Machine-learning estimates, not calculations

{"compound": "HfZrO4", "space_group": "Pc", "system": "interstitial Be next to a Cr_i interstitial, an ordered alloy", "method": "ML-estimated HSE06", "remark": "shallow levels aren't counted", "ε(0/-1) referenced to the valence band edge [eV]": 4.94}
{"compound": "monoclinic HfO2", "space_group": "P21/c", "system": "La on Hf's site next to a vacancy of Hf", "method": "ML-predicted HSE06", "remark": "shallow levels aren't counted", "transition level above valence band (-1/-3) [eV]": 2.14}